Surrogate-model predictions

* HfO2 (space group Pca21), nearest-neighbor pair of Y at a Hf site and W in place of one Hf atom: ML-estimated HSE06 (remark: shallow levels aren't counted) -1/-2 thermodynamic level (from VBM) 4.97 eV